ML-r2SCAN gives RhTi4C2 (Cmcm, no. 63) a formation energy with spin-orbit coupling of -0.82 eV/atom.
ML-r2SCAN+rVV10 gives Rb2TlAgCl6 (R3) a formation energy with spin-orbit coupling of -1.46 eV/atom.
ML-r2SCAN predicts that CuRu3Sc2 (R-3m, no. 166) has a formation energy with spin-orbit coupling of -0.32 eV/atom.
ML-r2SCAN+rVV10 predicts that GaZn2LiSe4 (I-4, no. 82) has a formation energy with spin-orbit coupling of -0.93 eV/atom.